| Crystal | Space group | Theory | K0 [GPa] |
|---|---|---|---|
| LaPt4Ga6 | P-6m2 | ML-DFT-r2SCAN | 141 |